Properties predicted by machine learning for materials that may not exist (not first-principles results).

Ru2Sn3 [I-42m]
functional: ML-DFT-r2SCAN
unscreened plasma frequency: 0.73 eV

β-Al0.75In0.5Ga0.75O3/β-(AlxGa1−x)2O3 (x = 0.25) heterostructure (substrate: β-Al0.25Ga1.75O3(001))
functional: an ML model of a dielectric-dependent hybrid+SOC
remark: this method failed a lab check
valence-band offset (β-Al0.75In0.5Ga0.75O3 minus β-Al0.5Ga1.5O3): 0.13 eV

Zr5Si3 on GaN (000-1)
functional: ML-r2SCAN with HSE06 band edges
remark: this method failed a lab check
electron Schottky barrier: 0.75 eV

monoclinic K3BiO [P21/m]
functional: ML-DFT-HSE06
predicted band gap: 1.06 eV

monoclinic Ag2MgAl2S5 [P21]
functional: ML-DFT-r2SCAN
r2SCAN electronic dielectric constant: 4.83

tetragonal CuMgInTe3 [P-4], (120) facet
functional: ML-DFT-r2SCAN
ionization potential: 5.09 eV

cubic SrTl6Pt4Cl24 [Fm-3m]
functional: ML-r2SCAN+rVV10
remark: without LO-TO splitting
maximum zone-center phonon frequency (no LO-TO splitting): 359 1/cm

trigonal BiSbSiO6 [P312], O vacancy (V_{O}) diffusion, ion charge: -2, path: the easiest
functional: ML-HSE06 on a learned potential's paths
barrier height for migration: 1.18 eV

amorphous Hf64Si21Al15 oxide
functional: ML-r2SCAN with HSE06's shift
remark: a learned potential made the glass; this method failed a lab check
predicted Tauc gap energy E_T: 5.73 eV

InxAl1−xP (x = 0.875)/InxGa1−xAs (x = 0.5625) heterostructure (substrate: InAs(001))
functional: ML-HSE06+SOC
remark: this method failed a lab check
valence-band offset (In0.875Al0.125P minus In0.5625Ga0.4375As): -0.39 eV

amorphous Ga41Na9Te35Se15
functional: ML-DFT-r2SCAN
remark: a learned potential made the glass
static relative permittivity: 14.7

orthorhombic HoTaP2 [Pnma]
functional: ML-DFT-r2SCAN
shear modulus of elasticity: 84 GPa

MoSSe monolayer (S side down) in contact with TiN (100)
functional: ML-r2SCAN+rVV10
unrelaxed work of adhesion: 0.82 J m⁻²

In2B [P21/m]
functional: ML-DFT-r2SCAN
bulk resistivity at room temperature: 17.9 μΩ-cm

Ca12Zr3Zn4Ni2 [R3m]
functional: ML-DFT-r2SCAN
predicted band gap: 0.00 eV

Rb4PuF10 [I4/m]
functional: ML-DFT-r2SCAN
E_f: -3.07 eV per atom